Values estimated by a neural network for possibly hypothetical materials (not calculations)

crystal & symmetry & theory & hole mass [m_e] \\
\hline
Na2Li3Fe5O10 & P21/m & ML-r2SCAN+U & 2.75 \\
LaV(PO$_4$)$_2$(SO$_4$) & Cc & ML-r2SCAN & 5.7 \\